About these data: all values are estimated by a machine-learned model of the named method and are neither calculated nor measured. Some random noise has been added.

ML-r2SCAN puts the segregation energy (minimum dopant energy over interface sites minus its energy within the semiconductor) for an extra vanadium atom between lattice sites at the interface of Si(001) with an overlayer of Pb (fcc) (remark: an idealized interface) at about -0.7 eV.
The short answer is that the ML-HSE06 binding energy (energy released when two neutral defects form a neutral pair) for substitutional Sn on the Si site and a single W atom replacing Si in adjacent positions in the SiGe (F-43m) lattice is 0.4 eV.
Result for one Al atom in an interstitial position at the buried interface of Lu-covered Si(110) (remark: an idealized interface), ML-r2SCAN level, segregation energy per atom (most stable interface position minus a position inside the semiconductor): -3.1 eV.
Using ML-r2SCAN, we find that the best-site segregation energy for an interface between HfGe2 and Si(001) containing a single vanadium interstitial (remark: an idealized interface) is -1.9 eV.
Next is a pair of adjacent defects in Si2N2O comprising interstitial Au and F on the O sublattice, where ML-HSE06 puts the association energy (energy released on pairing, with all species neutral) at 2.80 eV.
The ML-HSE06 number for the pairwise binding energy of a complex of one Al atom in an interstitial position and substitutional Cu on the B site at nearest-neighbour separation in bulk hexagonal BN (remark: all defects neutral) is 8.9 eV.
At the ML-HSE06 level, the neutral-pair binding energy for the nearest-neighbour pair of the Bi_W substitutional defect and an extra Ru atom on the monolayer in monolayer WS2 is about 4.7 eV.
Modelling Zn at an interstitial site held at the vacancy-centred Te4V cluster in Si (Fd-3m) with ML-HSE06, one finds that the trap binding energy (last interstitial only, all species neutral, positive if trapped) is about 0.4 eV.
System: substitutional Zr on the Cd site immediately neighbouring Mn at an interstitial site in CdTe (F-43m); functional: ML-HSE06; neutral binding energy (referenced to the two isolated neutral defects, positive if pairing is favoured): about 1.7 eV.
Entry for Si substituting for Te immediately neighbouring one Cr atom adsorbed on the sheet in monolayer MoTe2: ML-HSE06 pair binding strength (energy by which the neutral pair lies below its separate neutral constituents) = about 1.40 eV.
Turning to the C_Si substitutional defect adjacent to one Fe atom in an interstitial position in silicon (remark: all defects neutral), the ML-HSE06 pair binding energy amounts to 0.6 eV.
For the Mo(110)/polar orthorhombic hafnia-type ZrO2(210) interface after the addition of a sheet density of 4.3e14 Cl atoms per cm² (remark: this method failed a lab check: a work of adhesion's change between two substrates), the relaxed work of separation at the ML-r2SCAN+rVV10 level of theory is 0.4 J/m².
According to ML-r2SCAN, the relaxed work of adhesion for the Ba(110)/rock salt-type VC(110) boundary decorated with F impurities at 8.3e14 cm⁻² (remark: not checked against measurements) equals 1.52 J/m2.
Result for one Br atom in place of a host Ge atom paired with a single Ca atom replacing Ge at nearest-neighbour distance in SiGe, ordered as zinc blende (the real alloy is random), ML-HSE06 level, pair dissociation energy (energy needed to split the neutral pair into isolated neutral defects): 2.0 eV.
Estimated association energy (energy released on pairing, with all species neutral) for a single Cr atom replacing Si adjacent to the Ni-on-Si substitution in SiGe, ordered as zinc blende (the real alloy is random) (ML-HSE06): 0.3 eV.
This section concerns an interstitial Ag atom trapped by the Al2V complex in Ge, whose trap binding energy (last interstitial only, all species neutral, positive if trapped) in ML-HSE06 is 3.2 eV.
In this work, the dopant segregation energy (best interface site relative to the semiconductor interior, negative if the interface is preferred) for the Au interstitial placed at the ScSi-on-Si(111) interface (remark: an idealized interface) at the ML-r2SCAN level is about -2.36 eV.
For N at an interstitial site as a nearest neighbour of one Ru atom in an interstitial position in SiGe, ordered as zinc blende (the real alloy is random), the neutral-state binding energy expected from ML-HSE06 is 2.0 eV.
